amorphous Si–As–Te–Se (13 at.% Si, 43 at.% As, 37 at.% Te and 7 at.% Se) by ML-HSE06 (remark: a learned potential made the glass) -> estimated gap without tail states 1.62 eV
amorphous Si0.48Sr0.24Al0.23La0.05Ox by ML-HSE06 (remark: a learned potential made the glass) -> estimated gap with tail states 5.50 eV
amorphous Si16Ge17Te35Se32 by ML-r2SCAN+D3 (remark: a learned potential made the glass) -> estimated gap without tail states 1.33 eV
amorphous Ge–As–Se (20 at.% Ge, 3 at.% As and 77 at.% Se) by ML-HSE06 (remark: a learned potential made the glass) -> estimated gap without tail states 2.38 eV
amorphous gallium lanthanum oxide (La/(Ga+La) = 0.08) by ML-r2SCAN (remark: a learned potential made the glass) -> estimated gap with tail states 3.25 eV
amorphous Ge–Te (14 at.% Ge and 86 at.% Te) by ML-r2SCAN+D3 (remark: a learned potential made the glass) -> estimated gap without tail states 0.91 eV
amorphous Sb13Si12As4Se71 by ML-HSE06 (remark: a learned potential made the glass) -> estimated gap without tail states 2.12 eV
amorphous Si-Al-Y-O-N (cation ratio Si:Al:Y = 55:27:18, N/(N+O) = 0.18) by ML-r2SCAN (remark: a learned potential made the glass) -> estimated gap with tail states 3.78 eV
amorphous Ge0.58Sr0.33La0.09Ox by ML-r2SCAN (remark: a learned potential made the glass) -> estimated gap with tail states 3.74 eV
amorphous La0.55Si0.42Ti0.03Ox by ML-r2SCAN (remark: a learned potential made the glass) -> estimated gap with tail states 4.20 eV
amorphous Ge–As–Se–S (19 at.% Ge, 19 at.% As, 15 at.% Se and 47 at.% S) by ML-HSE06 (remark: a learned potential made the glass) -> estimated gap without tail states 2.72 eV
amorphous Ta–Sb–Se (21 at.% Ta, 28 at.% Sb and 51 at.% Se) by ML-r2SCAN+D3 (remark: a learned potential made the glass) -> estimated gap without tail states 1.58 eV
amorphous Si75Y25 oxide by ML-HSE06 (remark: a learned potential made the glass) -> estimated gap with tail states 5.89 eV
amorphous Sb–Te (28 at.% Sb and 72 at.% Te) by ML-HSE06 (remark: a learned potential made the glass) -> estimated gap without tail states 1.10 eV
amorphous Ge14S86 by ML-HSE06 (remark: a learned potential made the glass) -> estimated gap without tail states 3.23 eV
amorphous Ga–Ge–Se (14 at.% Ga, 29 at.% Ge and 57 at.% Se) by ML-HSE06 (remark: a learned potential made the glass) -> estimated gap without tail states 2.17 eV